## In$_{x}$Ga$_{1-x}$As (x = 0.125)/In$_{0.25}$Al$_{0.75}$As$_{0.25}$Sb$_{0.75}$, (001) orientation, at the in-plane lattice constant of GaAs
ML-HSE06 + SOC results
remark: this method failed a lab check
VBM of In$_{0.125}$Ga$_{0.875}$As relative to In$_{0.25}$Al$_{0.75}$As$_{0.25}$Sb$_{0.75}$: -0.66 eV

## Zn$_{x}$Cd$_{1-x}$Se (x = 0.1875)/AlAs$_{1-x}$Sb$_{x}$ (x = 0.5625), (001) orientation, at the in-plane lattice constant of In$_{0.375}$Al$_{0.625}$As
ML-HSE06 + SOC results
remark: this method failed a lab check
VBM of Zn$_{0.1875}$Cd$_{0.8125}$Se relative to AlAs$_{0.4375}$Sb$_{0.5625}$: -1.00 eV

## In$_{0.1875}$Al$_{0.125}$Ga$_{0.6875}$As$_{0.8125}$P$_{0.1875}$/GaAs, (001) orientation, at the in-plane lattice constant of GaAs
ML-HSE06 + SOC results
remark: this method failed a lab check
VBM of In$_{0.1875}$Al$_{0.125}$Ga$_{0.6875}$As$_{0.8125}$P$_{0.1875}$ relative to GaAs: -0.10 eV

## GaSb/GaAs$_{1-x}$Sb$_{x}$ (x = 0.1875), (001) orientation, at the in-plane lattice constant of GaSb
ML-HSE06 + SOC results
remark: this method failed a lab check
VBM of GaSb relative to GaAs$_{0.8125}$Sb$_{0.1875}$: 0.12 eV